Estimated by a model fitted to DFT

1. polar orthorhombic HfO2, nearest-neighbor pair of Ti substituting for Hf and Be in place of one Hf atom: estimated HSE06 equilibrium binding energy at the conduction band's bottom -0.36 eV
2. 4H-SiC, nearest-neighbour configuration of the Ti_Si substitutional defect and substitutional Au on the C site: ML-HSE06 binding energy of the pair in charge state -1 1.21 eV
3. α-quartz SiO2, nearest-neighbour configuration of Sb at a site normally held by Si and Ca at a site normally held by Si: ML-predicted HSE06 stabilization energy of the pair in Ca_Si(-2) + Sb_Si(+1) → Ca_Si–Sb_Si(-1) 2.16 eV
4. wurtzite AlN, complex of barium substituting for aluminum and a vacancy on the aluminum site: surrogate HSE06 (remark: shallow levels aren't counted) ε(+1/0) − E_V 1.27 eV
5. θ-Al2O3, La at an Al site beside a La_Al substitution: surrogate HSE06 binding energy (positive if they attract) (La_Al(+1) + La_Al(+1) → La_Al–La_Al(+2)) 0.09 eV
6. wurtzite GaN, pair made of interstitial vanadium and interstitial hydrogen: ML-predicted HSE06 pair binding energy for ($\mathrm{H_{i}}$-$\mathrm{vanadium_{i}}$)$^{0}$ formed from $\mathrm{H_{i}}^{-1}$ + $\mathrm{vanadium_{i}}^{+1}$ (positive = bound) 1.6 eV
7. monoclinic ZrO2 (space group P21/c), complex of the Y_Zr substitutional defect and Zn occupying one Zr site at nearest-neighbour separation: surrogate HSE06 binding energy (attraction positive) for Y_Zr(-1) + Zn_Zr(0) → Y_Zr–Zn_Zr(-1) 0.75 eV
8. silicon, single P atom replacing Si paired with an extra Mn atom between lattice sites at nearest-neighbour distance: ML-HSE06 binding energy evaluated at the valence band's top -0.72 eV